Lu2SbTe (space group R-3m) / ML-r²SCAN+rVV10 / shear elastic modulus: 41.5 GPa
LaMg (space group Pm-3m, cubic) / ML-r2SCAN / estimated band gap Eg: 0.00 eV
RbHg2F5 (space group P21/c), (010) surface / ML-r2SCAN / ionisation energy: 7.24 eV
In₂Se₄Tl (space group Fd-3m, cubic) / ML-r2SCAN / ωp: 2.33 eV